None of the values below was calculated or measured; each is a machine-learned estimate of what the named method would yield. Some random noise has been added.

ML-estimated HSE06 puts the neutral-pair binding energy for the nearest-neighbour pair of one Al atom in an interstitial position and interstitial Ni in cubic BN at about 3.2 eV.
Our ML-estimated HSE06 estimate of the pairing energy (isolated neutral defects minus neutral pair, positive if bound) for Sb substituting for Te next to a single Cl atom replacing Te in ZnTe (F-43m) is 2.1 eV.
The ML-estimated HSE06 result for the pair binding strength (energy by which the neutral pair lies below its separate neutral constituents) of Cd substituting for Sr immediately neighbouring one Nb atom in place of a host Ti atom in tetragonal SrTiO3 is 0.79 eV.
Here the pair stabilization energy (energy saved by combining two neutral defects into a neutral complex) for a pair of adjacent defects in wurtzite BeO comprising one S atom in an interstitial position and a single Ti atom replacing Be is given by ML-estimated HSE06 as about 5.51 eV.
If you need the binding energy (cost of moving the two defects far apart, all species neutral) for polar orthorhombic HfO2 in which the O vacancy has captured the vanadium interstitial, ML-estimated HSE06 gives about 1.1 eV.
Note on the nearest-neighbour configuration of Ag at an interstitial site and the Ti interstitial in InGaAs2: pair stabilization energy (energy saved by combining two neutral defects into a neutral complex) with ML-estimated HSE06 is 0.21 eV.
If ML-estimated HSE06 is used for HfZrO4 (Pc) containing the V_O defect and P occupying one Hf site as nearest neighbours, the resulting neutral-pair binding energy is 1.26 eV.
Estimated neutral-pair binding energy for the 1NN complex of Te at a site normally held by F with the Al-on-Ca substitution in fluorite CaF2 (ML-estimated HSE06): 5.8 eV.
For the nearest-neighbour configuration of O at an interstitial site and one H atom in place of a host Te atom in CdTe (remark: all defects neutral), ML-estimated HSE06 gives the pair binding energy as 2.6 eV.
Density functional theory with ML-estimated HSE06 puts the binding energy (drop in energy from two distant neutral defects to one neutral pair) for the Pt_i defect next to P on the N sublattice in wurtzite GaN at 1.59 eV.
Applied to ZrSiO4 (I41/amd) with Co substituting for Zr sitting right next to As substituting for Si, ML-estimated HSE06 gives the defect binding energy (pair and separate parts all uncharged, positive means bound) as 4.8 eV.
For θ-Al2O3 containing Zr on the Al sublattice and an extra Nb atom between lattice sites as nearest neighbours, ML-estimated HSE06 gives the complex binding energy (sum of the two neutral formation energies minus that of the neutral pair) as 0.7 eV.
At the ML-estimated HSE06 level, the binding energy for GeO2 (P42/mnm) with a single Ni interstitial sitting right next to the Ag interstitial (remark: all defects neutral) is 0.6 eV.
ML-estimated HSE06 | the Ni interstitial as a nearest neighbour of a single Te atom replacing O in anatase TiO2 | neutral binding energy (referenced to the two isolated neutral defects, positive if pairing is favoured) | -0.2 eV
With the ML-estimated HSE06 functional, the binding energy (drop in energy from two distant neutral defects to one neutral pair) for the 1NN complex of one Nb atom in place of a host W atom with the Br-on-S substitution in WS2 (P63/mmc) works out to 1.81 eV.
If ML-estimated HSE06 is used for a defect pair in zinc-blende ZnS with F on the S sublattice next to substitutional As on the S site, the resulting binding energy (neutral pair relative to its separate neutral parts, positive if bound) is 3.2 eV.
